Estimates for ideal, clean interfaces

At the ML-r2SCAN+rVV10 level, Li (110) [Im-3m]/Cu (100) [Fm-3m] shows a work of separation of 2.05 J/m².
At the ML-r2SCAN+rVV10 level, Os(0001) on TiSi(110) (FeB structure) (remark: this method has passed no lab check, and failed one on pairs that react) shows a work of separation of 4.15 J/m².
According to ML-r2SCAN+rVV10, Re (10-10) [P63/mmc]/Os (10-11) [P63/mmc] has a work of separation of 6.23 J/m².
According to ML-r2SCAN+rVV10, Mo3Al2C (100) [P4132]/Sr2NI (0001) [R-3m] (remark: this method failed a lab check: work of separation) has a work of separation of 0.56 J/m².
According to ML-r2SCAN+rVV10, F-43m TiNiSn(100) on P21/c As2Se3(010) has a work of separation of 1.5 J/m².
At the ML-r2SCAN+rVV10 level, NiSi2 (111) [Fm-3m]/Mn2Au (001) [I4/mmm] shows a work of separation of 3.09 J/m².
According to ML-r2SCAN+rVV10, Al (110) [Fm-3m]/Mg3Sb2 (01-11) [P-3m1] (remark: this method failed a lab check: work of separation) has a work of separation of 0.7 J/m².
At the ML-r2SCAN+rVV10 level, Pnma Pd3B(010) on Fm-3m Ag(111) shows a work of separation of 2.38 J/m².
According to ML-r2SCAN+rVV10, Mo3Ga (110) [Pm-3n]/GaGeTe (0001) [R-3m] (remark: this method failed a lab check: work of separation) has a work of separation of 1.59 J/m².
According to ML-r2SCAN+rVV10, PdHg (101) [P4/mmm]/SnO2 (100) [P42/mnm] (remark: this method failed a lab check: work of separation) has a work of separation of 0.78 J/m².
According to ML-r2SCAN+rVV10, I41/amd TbVO4(100) on R-3m GaGeTe(0001) has a work of separation of 0.28 J/m².
According to ML-r2SCAN+rVV10, BaO2H2 (001) [P21/c]/YF3 (101) [Pnma] has a work of separation of 0.89 J/m².